Estimated by a model fitted to DFT

baddeleyite-type HfO2, O substituting for Hf with Ba occupying one Hf site as its nearest neighbour by ML-estimated HSE06 → binding energy for Ba_Hf(0) + O_Hf(+1) → Ba_Hf–O_Hf(+1) 1.98 eV
silicon, Au_Si-Cl_Si pair by ML-predicted HSE06 → defect-pair binding energy for Au_Si(0) + Cl_Si(+1) → Au_Si–Cl_Si(+1) 2.38 eV
zinc-blende CdTe (space group F-43m), Na on Cd's site next to interstitial Li by surrogate HSE06 → binding energy of the pair in charge state 0 0.46 eV
4H-SiC (space group P63mc), Cl on C's site next to interstitial vanadium (V, which isn't a vacancy) by ML-estimated HSE06 → binding energy of the complex (> 0 is attractive) for (Cl_C-vanadiumᵢ)¹⁻ formed from Cl_C¹⁻ + vanadiumᵢ⁰ 1.68 eV
α-Al2O3, interstitial Mn atom in the first coordination shell of substitutional C on the Al site by ML-HSE06 → complex binding energy, C_Al(-2) + Mn_i(0) → C_Al–Mn_i(-2) 4.53 eV
quartz (SiO2) (space group P3221), rhenium replacing a silicon atom paired with a fluorine atom at an interstitial site by ML-estimated HSE06 → binding energy, neutral complex from neutral partners 4.17 eV
3C-GaP, substitutional Ta on the Ga site next to the Mg_Ga substitutional defect by ML-predicted HSE06 → neutral complex dissociation energy 1.75 eV
anatase TiO2 (space group I41/amd), vacant Ti site beside a vacancy on the Ti site by ML-predicted HSE06 → binding energy (positive if they attract) (between neutral defects) 0.9 eV
C (space group Fd-3m), Si_C-Ni_i complex by ML-predicted HSE06 → binding energy (positive if they attract) (between neutral defects) 0.25 eV
SiGe, ordered as zinc blende (the real alloy is random), interstitial nitrogen beside a K_Ge substitution by estimated HSE06 → binding energy evaluated at the conduction band's bottom 0.47 eV
zinc-blende ZnSe (space group F-43m), first-neighbour pair formed by the N interstitial and K at an interstitial site by ML-HSE06 → binding energy, neutral complex from neutral partners 2.23 eV
β-Ga2O3, gallium atom at an interstitial site beside a fluorine atom occupying an oxygen site by ML-predicted HSE06 → fixed-charge binding energy for F_O(+1) + Ga_i(+3) → F_O–Ga_i(+4) -1.16 eV
diamond-cubic Ge (space group Fd-3m), Ga on Ge's site next to interstitial C by ML-HSE06 → binding energy of the +1 complex 0.81 eV
quartz-type GeO2, nearest-neighbor pair of a Mn atom at an interstitial site and Cl replacing an O atom by surrogate HSE06 → neutral-state association energy 1.04 eV
wurtzite GaN (space group P6₃mc), complex formed by a niobium-for-gallium substitution and a vanadium interstitial defect by surrogate hybrid DFT (HSE06) → binding energy (positive if they attract) (Nb_Ga(+2) + vanadium_i(+2) → Nb_Ga–vanadium_i(+4)) -1.41 eV
monoclinic ZrO2 (space group P21/c), substitutional S on the O sublattice next to a W_Zr substitution by estimated HSE06 → neutral-state association energy 0.49 eV
orthorhombic Si2N2O, Sn on Si's site next to interstitial Ni by estimated HSE06 → neutral-state association energy 0.61 eV
CuAu-I ordered InGaAs2, nickel interstitial beside an O_As substitution, an ordered alloy by ML-HSE06 → binding energy of the neutral pair 0.35 eV
wurtzite AlN (space group P63mc), H at an interstitial site immediately neighbouring interstitial Cr by ML-predicted HSE06 → charge-neutral pair binding energy 2.87 eV
alpha-CaF2, nearest-neighbour pair of an empty F lattice site and C substituting for F by surrogate HSE06 → binding energy evaluated at the conduction band's bottom -0.29 eV
InGaZnO4 (space group P2/m), complex of P replacing a Ga atom and a Co interstitial, an ordered alloy by ML-predicted HSE06 → fixed-charge binding energy for P_Ga(0) + Co_i(+1) → P_Ga–Co_i(+1) 0.55 eV
c-In2O3, nearest-neighbor pair of an extra, interstitial O atom and F replacing an O atom by ML-HSE06 → complex binding energy, F_O(+1) + O_i(0) → F_O–O_i(+1) 0.21 eV
β-Si3N4 (space group P63/m), substitutional Nb on the Si sublattice paired with substitutional Si on the N sublattice by ML-estimated HSE06 → E_B (neutral) 2.15 eV
wurtzite BeO (space group P63mc), C on Be's site next to N on O's site by ML-estimated HSE06 → fixed-charge binding energy (q = -1) 1.76 eV
ZB InP, nearest-neighbor pair of a C atom at an interstitial site and the In vacancy by ML-predicted HSE06 → complex binding energy for total charge 0 3.22 eV
HfZrO4 (space group Pc), 1NN complex of substitutional Mn on the Hf site with Li on the Hf sublattice, an ordered alloy by estimated HSE06 → pair binding energy at total charge -1 0.62 eV
wurtzite ZnO, 1NN complex of Mn occupying one Zn site with a single Li atom replacing Zn by ML-HSE06 → defect-pair binding energy for Li_Zn(-1) + Mn_Zn(+2) → Li_Zn–Mn_Zn(+1) 1.11 eV
rutile SnO2 (space group P42/mnm), Ag replacing a Sn atom next to a Fe_Sn substitution by ML-predicted HSE06 → stabilization energy of the pair in Ag_Sn(-3) + Fe_Sn(0) → Ag_Sn–Fe_Sn(-3) 0.23 eV
2H-MoS2 (space group P63/mmc), La on Mo's site next to Re on Mo's site by ML-predicted HSE06 → complex binding energy with E_F at the conduction band's bottom 0.11 eV
zinc-blende GaAs (space group F-43m), Li substituting for Ga paired with the Ti_Ga substitutional defect at nearest-neighbour distance by surrogate HSE06 → complex binding energy for total charge -2 0.1 eV
Cu2O (space group Pn-3m), phosphorus atom occupying a copper site next to substitutional zirconium on the copper sublattice by ML-HSE06 → binding energy of the neutral pair 0.2 eV
zinc-blende BAs, F at a site normally held by As and the As_i defect side by side by ML-estimated HSE06 → fixed-charge binding energy for F_As(+1) + As_i(0) → F_As–As_i(+1) 2.82 eV